Estimates from a network trained on simulations for known or invented materials (not first-principles results).

β-Ga2O3/β-Al1.25Ga0.75O3 on β-Ga2O3(−201) was studied in an ML model of a dielectric-dependent hybrid + spin-orbit coupling (remark: this method failed a lab check), where its conduction-band edge of β-Al1.25Ga0.75O3 above that of β-Ga2O3 equals 1.03 eV.